Crystal & Space group & Case & Functional & Result \\
\hline
Ir2HfAl & I4/mmm & (112) surface & ML-DFT-r2SCAN & adsorption energy of CO calculated with the r²SCAN functional -1.9 eV \\
LuNiSi & Pnma & (100) surface & ML-RPBE & adsorption energy of CO calculated with the RPBE functional -1.6 eV \\
SrMnGe2 & P21/m & (10-2) surface & ML-DFT-r2SCAN & chlorine adsorption energy calculated with the r²SCAN functional -2.1 eV \\
GaSn5 & Cm & (010) surface & ML-DFT-r2SCAN & hydrogen adsorption energy calculated with the r²SCAN functional 0.1 eV \\
hafnium tungsten carbide HfW4C5 & P63/mmc, No. 194 & (11-20) surface plane & ML-RPBE & DFT (RPBE) adsorption energy for N* -1.4 eV \\
Ca-Pd-Sn compound CaPdSn6 & Amm2, No. 38 & (011) surface plane & ML-DFT-r2SCAN & adsorption energy of NO calculated with the r²SCAN functional -0.5 eV \\
CuBe4Al & F-43m & (110) surface & ML-DFT-r2SCAN & oxygen adsorption energy calculated with the r²SCAN functional -2.5 eV \\
LaScSi & I4/mmm & (321) surface & ML-RPBE & DFT (RPBE) adsorption energy for C* 1.4 eV \\